Surrogate-model predictions

C on O's site next to Li on Hf's site in monoclinic HfO2 (P21/c) was studied in ML-predicted HSE06, where its E_bind for C_O[3+] + Li_Hf[3-] -> (C_O–Li_Hf)[0] (energy released on pairing) equals 3.84 eV.
Within ML-predicted HSE06, calcium substituting for gallium neighboring the iron interstitial (Ca_Ga–Feᵢ) in hexagonal gallium mononitride is found to have an E_bind for Fermi energy at mid-gap (energy released on pairing) of 0.84 eV.
Within surrogate HSE06, aluminum substituting for indium neighboring the vanadium interstitial in bixbyite indium sesquioxide is found to have an E_bind for neutral pair from neutral constituents (energy released on pairing) of 0.47 eV.
Within surrogate HSE06, germanium substituting for molybdenum neighboring scandium substituting for molybdenum (Ge_Mo–Sc_Mo) in molybdenite (molybdenum(IV) sulfide) (P6₃/mmc) is found to have an E_bind for Fermi energy at the conduction band edge (energy released on pairing) of -1.12 eV.